Surrogate-model predictions

Calculations on Sr3Sn2O7(100) [Cmcm] grown on Ba2NF(10-14) [R-3m] with ML-predicted r²SCAN+rVV10 yield a work of separation W_sep of 1.32 J m-2.
Calculations on Al(111)/TiB(101) with ML-predicted r²SCAN+rVV10 (remark: this method has passed no lab check, and failed one on pairs that react) yield a work of separation W_sep of 3.02 J m-2.
With ML-predicted r²SCAN+rVV10, we obtain for V6Si5(010) [Ibam] grown on LaPb3(100) [Pm-3m] a work of separation W_sep of 2.04 J m-2.
With ML-predicted r²SCAN+rVV10, we obtain for Fm-3m Al(100) on Pm-3n W(110) a work of separation W_sep of 5.02 J m-2.
Calculations on P-3m1 Ag2F(10-10) on Fm-3m Co2MnGa(110) with ML-predicted r²SCAN+rVV10 yield a work of separation W_sep of 2.1 J m-2.
With ML-predicted r²SCAN+rVV10, we obtain for YSb(100) [Fm-3m] grown on BaGeO3(001) [P212121] (remark: this method failed a lab check: work of separation) a work of separation W_sep of 1 J m-2.
Calculations on ZrTe3(10-1) [P21/m] grown on BP(110) [F-43m] with ML-predicted r²SCAN+rVV10 (remark: this method failed a lab check: work of separation) yield a work of separation W_sep of 0.69 J m-2.
Calculations on Cmcm VB(001) on R3m Sb2TeSe2(0001) with ML-predicted r²SCAN+rVV10 (remark: this method failed a lab check: work of separation) yield a work of separation W_sep of 1.41 J m-2.
With ML-predicted r²SCAN+rVV10, we obtain for Ti3O(0001) [P-31c] grown on Ba5Sb4(201) [Cmce] (remark: this method failed a lab check: work of separation) a work of separation W_sep of 1.91 J m-2.
With ML-predicted r²SCAN+rVV10, we obtain for Cr2AlC(0001) [P63/mmc] grown on NiMnSb(111) [F-43m] a work of separation W_sep of 4.14 J m-2.
With ML-predicted r²SCAN+rVV10, we obtain for AgAlTe2(101) [I-42d] grown on CdF2(110) [Fm-3m] a work of separation W_sep of 0.8 J m-2.
With ML-predicted r²SCAN+rVV10, we obtain for IrO2(110) [P42/mnm] grown on YAg(111) [Pm-3m] a work of separation W_sep of 4.31 J m-2.